Surrogate-model predictions for real and hypothetical materials (not simulated directly)

We ran ML-PBEsol on La<sub>8</sub>In<sub>2</sub>Bi in C2/m and found that its ρ(300 K) is 178 μΩ-cm.
We ran ML-r²SCAN on V15OsB16 in P-4m2 and found that its ρ(300 K) is 19.8 μΩ-cm.
When Sc2NiGeZn in C2/m is calculated with ML-r²SCAN, the plasma frequency is 2.80 eV.
When Ag2PtSe4O14 in P-1 is calculated with ML-r²SCAN, the conduction-band effective mass is 1.93 m₀.